Learned estimates of DFT results for known or invented materials.

ML-r2SCAN and r2SCAN+rVV10 gives Sr<sub>3</sub>RaS<sub>4</sub> in Cmmm a total (electronic + ionic) dielectric constant of 11.5.
ML-r²SCAN predicts that CsP<sub>2</sub>IO<sub>8</sub> in C2/m has a predicted bandgap of 2.70 eV.
ML-r2SCAN+rVV10 with HSE06 band edges gives the tetragonal Sr<sub>3</sub>Ti<sub>2</sub>O<sub>7</sub> (001)/cubic CaO (100) heterojunction a VBM of Sr<sub>3</sub>Ti<sub>2</sub>O<sub>7</sub> relative to CaO of 0.17 eV.
ML-r2SCAN with HSE06's shift gives S<sub>0.53</sub>Ge<sub>0.31</sub>Te<sub>0.16</sub> glass (remark: a learned potential made the glass; this method failed a lab check) a predicted Tauc gap energy E<sub>T</sub> of 1.46 eV.
ML-r2SCAN+rVV10 predicts that the Bi (0001)–YF<sub>3</sub> (001) interface (remark: this method failed a lab check) has a work of separation of 0.30 J/m2.
ML-r2SCAN+rVV10 predicts that Pu<sub>3</sub>NpCs<sub>4</sub>S<sub>8</sub> in R-3m has a hole effective mass of 2.13 m₀.
ML-r²SCAN gives the a-Al<sub>2</sub>O<sub>3</sub>/PtTl<sub>3</sub> interface (remark: a learned potential made the glass; this method failed a lab check) an effective metal work function of 3.83 eV.
ML-r2SCAN with HSE06 band edges predicts that a RhTe/Si (100) stack (remark: this method failed a lab check) has a barrier height Φ<sub>Bn</sub> of 0.57 eV.
ML-r2SCAN+rVV10 gives ZnKRb<sub>2</sub>Cl<sub>5</sub> in I4/mcm a hole effective mass of 3.6 m₀.
ML-RPBE gives Nb<sub>18</sub>N<sub>19</sub>(112) surface in P-4m2 a RPBE-calculated adsorption energy E<sub>ads</sub> for CH<sub>3</sub> of 0.05 eV.
ML-r2SCAN+rVV10 gives 1L GeS/Fe (110) an unrelaxed work of separation W<sub>sep</sub> of 3.27 J/m2.
ML-r²SCAN predicts that Rh<sub>2</sub>Sr<sub>2</sub>Ge(100) surface in Fdd2 has a surface energy γ of 0.90 J/m2.
ML-GGA-PBEsol predicts that IrNiCr in P-62m has a room-temperature resistivity of 57 uOhm cm.
ML-r2SCAN+rVV10 with HSE06 band edges predicts that the cubic GaSb (110)/rhombohedral KLuS<sub>2</sub> (0001) heterojunction, coincidence cell 2 has a VBM of GaSb relative to KLuS<sub>2</sub> of -0.30 eV.
ML-HSE gives the (100) surface of ZrAs2S6 in P42/m (from the bulk band edges) an ionization potential (IP) of 6.59 eV.
ML-r2SCAN+rVV10 predicts that Pm-3m YbHg(110) on Pnnm CaBr2(010) (remark: this method failed a lab check) has a work of separation of 0.56 J/m2.
ML-GGA-PBEsol predicts that NiFeHf<sub>5</sub>Ge<sub>3</sub>B in C2 has a predicted bandgap of 0.00 eV.
ML-r²SCAN predicts that a neutral Mg vacancy defect in MgCr<sub>2</sub>C in P6<sub>3</sub>/mmc (Mg-rich) has a formation energy of 1.88 eV.
ML-r2SCAN with hybrid band edges predicts that 1L MoTe<sub>2</sub> covered by a-Ge<sub>0.7</sub>Si<sub>0.3</sub>O<sub>1.85</sub> (remark: a learned potential made the glass; this method failed a lab check) has a CBM of Ge<sub>0.7</sub>Si<sub>0.3</sub>O<sub>1.85</sub> relative to MoTe<sub>2</sub> of 0.73 eV.
ML-r2SCAN+rVV10 predicts that Te<sub>0.71</sub>Al<sub>0.13</sub>Sb<sub>0.1</sub>Si<sub>0.06</sub> glass (remark: a learned potential made the glass) has an elastic modulus (E) of 20.6 GPa.
ML-HSE06 + SOC gives the interface of In<sub>0.0625</sub>Ga<sub>0.9375</sub>P<sub>0.5625</sub>Sb<sub>0.4375</sub> with Zn<sub>0.25</sub>Mg<sub>0.75</sub>Se<sub>0.75</sub>Te<sub>0.25</sub>, (001) orientation, at the in-plane lattice constant of InP (remark: this method failed a lab check) a VBM of In<sub>0.0625</sub>Ga<sub>0.9375</sub>P<sub>0.5625</sub>Sb<sub>0.4375</sub> relative to Zn<sub>0.25</sub>Mg<sub>0.75</sub>Se<sub>0.75</sub>Te<sub>0.25</sub> of 1.31 eV.
ML-r2SCAN with hybrid band edges predicts that SiGe<sub>3</sub> covered by a-Ta<sub>0.7</sub>Tb<sub>0.3</sub>O<sub>2.2</sub> (remark: a learned potential made the glass; this method failed a lab check; 4f levels left out) has a CBM of Ta<sub>0.7</sub>Tb<sub>0.3</sub>O<sub>2.2</sub> relative to SiGe<sub>3</sub> of 1.65 eV.
ML-r²SCAN predicts that Ni<sub>2</sub>AuLa<sub>2</sub> in P-1 has a predicted bandgap of 0.00 eV.
ML-r2SCAN+rVV10 gives BiGaLiAgS<sub>4</sub>(211) surface in I-4 a surface energy γ of 0.53 J/m2.
ML-r2SCAN+D4 gives Er<sub>5</sub>P<sub>4</sub>S in I4/m a shear modulus G of 71 GPa.
ML-r²SCAN gives PtPd<sub>2</sub>AgCu<sub>5</sub>Zn<sub>3</sub>Sc<sub>4</sub> in R-3m a room-temperature resistivity of 30.6 uOhm cm.
ML-HSE06 + SOC gives the interface of In<sub>0.3125</sub>Ga<sub>0.6875</sub>As<sub>0.3125</sub>Sb<sub>0.6875</sub> with In<sub>0.8125</sub>Ga<sub>0.1875</sub>As<sub>0.375</sub>Sb<sub>0.625</sub>, (001) orientation, at the in-plane lattice constant of GaAs (remark: this method failed a lab check) a VBM of In<sub>0.3125</sub>Ga<sub>0.6875</sub>As<sub>0.3125</sub>Sb<sub>0.6875</sub> relative to In<sub>0.8125</sub>Ga<sub>0.1875</sub>As<sub>0.375</sub>Sb<sub>0.625</sub> of -0.08 eV.
ML-HSE predicts that La4Cd2SbS3Br4N in P-1 has a predicted bandgap of 2.11 eV.
ML-r2SCAN with HSE06's shift predicts that amorphous Al86Ta14 oxide (remark: a learned potential made the glass; this method failed a lab check) has a predicted Tauc gap energy E<sub>T</sub> of 5.19 eV.
ML-r2SCAN+rVV10 predicts that KNa2BS3 in Pmmn has a formation enthalpy of -1.15 eV per atom.
ML-r2SCAN+rVV10 gives amorphous Sn54Si24Zn16Al6 oxide (remark: a learned potential made the glass) a material density of 5.23 g/cm3.
ML-r²SCAN gives GaYSTe<sub>2</sub> in Pca2<sub>1</sub> (at 300 K) an isotopically pure lattice thermal conductivity of 2.85 W/(m·K).